Estimated by a model fitted to DFT

compound & method & remark & work of separation W_sep [J m-2] \\
\hline
cubic Rh(111) on top of orthorhombic Co2Si(001) & ML-r²SCAN+rVV10 & - & 4.75 \\
hexagonal Re(10-10) on top of rhombohedral B6O(0001) & ML-r²SCAN+rVV10 & this method failed a lab check: work of separation & 4.84 \\
P63/mmc Ru(10-10) on R-3c NdAlO3(10-14) & ML-r²SCAN+rVV10 & this method failed a lab check: work of separation & 1.78 \\
P-3m1 Ta2C(01-11) on Pm-3m ScAl3(100) & ML-r²SCAN+rVV10 & - & 3.41 \\
orthorhombic AuSn4(001) on top of orthorhombic Ca3SiO(110) & ML-r²SCAN+rVV10 & this method failed a lab check: work of separation & 1.52 \\
cubic LuIr2(100) on top of rhombohedral BiAlO3(11-20) & ML-r²SCAN+rVV10 & this method failed a lab check: work of separation & 3.56 \\
orthorhombic PtSi(100) on top of rhombohedral Sb2TeSe2(0001) & ML-r²SCAN+rVV10 & this method failed a lab check: work of separation & 0.59 \\
cubic V(110) on top of tetragonal CaZnF4(101) & ML-r²SCAN+rVV10 & this method failed a lab check: work of separation & 2.13 \\